Surrogate-model predictions

According to estimated HSE06, a single Li interstitial and a single Be interstitial on neighbouring sites in silicon has a binding energy of the neutral pair of 0.45 eV. At the ML-estimated HSE06 level, Br on the N sublattice adjacent to Zn substituting for Si in β-Si3N4 shows a binding energy with the Fermi level at mid-gap of 3.27 eV. At the ML-HSE06 level, the nearest-neighbour configuration of the O monovacancy and Se at a site normally held by O in InGaZnO4 (space group P2/m) (an ordered alloy) (remark: shallow levels aren't counted) shows a +2/0 ionization level above the VBM of 2.58 eV. According to ML-predicted r2SCAN, Au on interstitial sites in charge state +2 in Al2O3 (space group R-3c) (corundum) has a long-range migration barrier of 1.93 eV. At the estimated HSE06 level, Br on Se's site next to interstitial Mn in bulk 2H-WSe2 shows a binding energy (positive if they attract) (Br_Se(+1) + Mn_i(+2) → Br_Se–Mn_i(+3)) of -0.86 eV. According to surrogate HSE06, a Na interstitial beside a Ti atom occupying a Hf site in HfZrO4 (space group Pc) (an ordered alloy) (remark: shallow levels aren't counted) has a 0/-1 level, VBM-referenced of 4.83 eV. At the ML-estimated HSE06 level, the first-neighbour pair formed by one B atom in place of a host Al atom and Fe at a site normally held by Al in wurtzite AlN (remark: shallow levels aren't counted) shows an energy of the +1/0 transition above the valence band top of 0.71 eV. According to ML-HSE06, Mn substituting C and migrating via a C vacancy [0] in SiC (space group P63mc) (4H) has a kinetic barrier to long-range diffusion of 4.47 eV.